Estimates for ideal, clean interfaces

Compound  Method  Work of separation [J/m²]
AgAlTe2(110)/PbCl2(100)  estimated r2SCAN+rVV10  0.51